SrFeMoO4 (strontium iron molybdenum oxide) (space group Pmc2_1, no. 26)
functional: ML-r²SCAN+U
formation enthalpy: -2.28 eV per atom